Values estimated by a neural network for known or invented materials.

Q: What does ML-r2SCAN+U+rVV10 give for Tl2SrO2 in R-3m?
A: The modulus of rigidity (G) is 19.5 GPa.